To the reader: each result here is what a machine-learned model estimates the named functional would give, not a calculation or measurement. Some random noise has been added.

Applied to the silver-sulfur pair (AgSc–SO) in cubic scandia (Ia-3, no. 206), ML-estimated DFT-HSE06 gives the binding energy Eb for neutral defects (positive = bound) as 1.4 eV.
The entry for the Pd(001)/B-terminated CuAl2-structured Mo2B(001) boundary decorated with Cl at a dose of 8.2e14 cm^-2 (remark: this method has passed no lab check, and failed one on pairs that react) records the ML-estimated r2SCAN+rVV10 relaxed separation energy per unit area as 0.88 J/m^2.
If ML-estimated DFT-HSE06 is used for the lanthanum-copper pair (La_Ge–Cu_Si) in zinc blende Si₀.₅Ge₀.₅ (ordered arrangement of the alloy atoms), the resulting pairing energy (neutral defects, positive = bound) is 2.1 eV.
Question: For Ti(0001) on Ga-terminated 211 MAX-structured Ti2GaC(0001) with 3.5 Mg atoms per square nanometre between them (remark: not checked against measurements), what is the interfacial work of separation (both surfaces relaxed, impurity retained by the one that binds it more strongly) in ML-estimated DFT-r2SCAN? Answer: 3.15 J/m^2.
At the ML-estimated DFT-HSE06 level, the binding energy (positive means attraction) for neutral pair from neutral constituents for a pair made of scandium on the zinc site and niobium on the zinc site (Sc(Zn)–Nb(Zn)) in wurtzite zinc monoxide (P63mc) is about 0.3 eV.
The ML-estimated r2SCAN+rVV10 value of the work of separation (relaxed, with the impurity staying on whichever surface gives the lower energy) for V-terminated aluminium diboride-structured VB2(0001) covered first with H at 3.7 atoms per nm² and then with Ru(0001) (remark: this method has passed no lab check, and failed one on pairs that react) is about 5.2 J/m^2.
With exchange and correlation described by ML-estimated DFT-HSE06, the interstitial binding energy (relative to the existing neutral cluster and a distant neutral interstitial, positive if bound) for the Ta interstitial bound to a vacancy whose nearest neighbours include three Al in diamond cubic Si (Fd-3m) is 2.15 eV.
Note that the ML-estimated DFT-HSE06 E_bind (energy cost of separating the pair) for neutral defects for the Sr-Zr pair (SrSi–ZrSi) in zinc-blende SiGe (ordered arrangement of the alloy atoms) is 1.16 eV.
When Bi on Si's site next to interstitial Nb in diamond cubic Si (Fd-3m) is treated with ML-estimated DFT-HSE06, the pairing energy (neutral pair from neutral constituents, > 0 is attractive) is 0.2 eV.
The binding energy (positive if they attract) (between neutral defects) that ML-estimated DFT-HSE06 assigns to a pair made of Br at the As position and W at an interstitial site in zinc-blende AsB is 1.23 eV.
[ML-estimated DFT-HSE06] The complex binding energy for neutral defects (energy released on pairing) for a vacancy of Ge next to Cr on Si's site in zinc-blende SiGe (F-43m, an ordered alloy) is 1.7 eV.
The ML-estimated DFT-HSE06 result for the binding energy Eb (neutral defects, positive = bound) of a nitrogen–zinc defect pair (N_Si–Zn_i) in Si-I is 2.6 eV.
Going by ML-estimated DFT-HSE06, the complex binding energy (neutral defects, energy released on pairing) for Nb on Ge's site next to interstitial S in zinc-blende SiGe (F-43m, an ordered alloy) should be 2.6 eV.
